These calculated values have been blurred a little, so none is exact.

For the fluorine-scandium pair (F_O–Sc_Hf) in monoclinic hafnium(IV) oxide (remark: at or just beyond a band edge in HSE06), the double acceptor level (−/2−) above Ev expected from approximate PBE0 is about 5.7 eV.
Note that the approximate DFT-r2SCAN donor level (+/0) above Ev for the gallium-lanthanum pair (Ga_Zr–La_Zr) in baddeleyite (zirconium(IV) oxide) (remark: the host may rearrange around Ga_Zr–La_Zr(+1); a lower state of Ga_Zr–La_Zr(+1) may be missing; the host may rearrange around Ga_Zr–La_Zr(0)) is 0.2 eV.
Density functional theory with approximate DFT-HSE06 puts the pairing energy (energy cost of separating the pair) for neutral pair from neutral constituents for the scandium-carbon pair (Sc_Si–C_i) in 4H-carborundum (No. 186) at about 2.3 eV.
Q: What is the approximate DFT-HSE06 pairing energy (energy cost of separating the pair) for V_F^+ + V_F^+ ⇌ (V_F-V_F)^2+ for the vacancy-vacancy pair (V_F–V_F) in fluorite calcium difluoride? A: about -0.96 eV.
What does approximate DFT-HSE06 give for the pairing energy (energy cost of separating the pair) for neutral pair from neutral constituents of a vacancy of Zn next to a vacancy of Zn in InGaZnO4 (P2/m, an ordered alloy) (remark: v_Zn–v_Zn(0) can rearrange into a lower defect; v_Zn–v_Zn can rearrange into a lower defect; the host may rearrange around v_Zn(0))? 2.1 eV.
For the boron-silicon pair (B_Si–Si_N) in β-trisilicon tetranitride (remark: B_Si–Si_N can rearrange into a lower defect), approximate DFT-HSE06 gives the double donor level (2+/+) below Ec as about 4.41 eV.
The approximate DFT-r2SCAN value of the ΔE relative to the closest pair (lowest found, q = 0, d = 4.77 Å) for the fluorine-scandium pair (F_O–Sc_Hf) in monoclinic hafnium zirconate (No. 7, an ordered alloy) is 0.27 eV.
If you need the conduction-band edge of BaMoO4 above that of AlP for the I4_1/a BaMoO4(001)/F-43m AlP(100) heterojunction, approximate r2SCAN+rVV10 with HSE06 band edges gives -1.3 eV.
For Al on Ti's site next to F on O's site in anatase TiO2 (I41/amd) (remark: the host may rearrange around Al_Ti(+1)), the pairing energy (energy cost of separating the pair) for Fermi level at the host's own trapped hole's level at the approximate DFT-HSE06 level of theory is 0.37 eV.
Approximate r2SCAN+rVV10 with HSE06 band edges | the Fm-3m Rb2Te(110)/P2_1/m HfS3(001) heterojunction | valence-band edge of Rb2Te above that of HfS3 | 1.7 eV
We consider MoTe2 on MoSSe (remark: this method failed a lab check: barrier for holes), for which the approximate r2SCAN+rVV10 with HSE06 band edges valence-band edge of MoSSe above that of MoTe2 is 0.0 eV.
